Approximate values from a learned model for materials that may not exist (not calculations)

Crystal, Symmetry, Functional, Imaginary part of the dielectric constant due to interband transitions at 1 eV
La₂PdCu₆Al₃, No. 10, ML-DFT (r2SCAN), 36
Zr₂NiSi₂, No. 12, ML-DFT (r2SCAN), 27
TiAlSn4, I4/mcm, ML-DFT (r2SCAN), 45
Y₂PtGa₃, No. 8, ML-DFT (r2SCAN), 33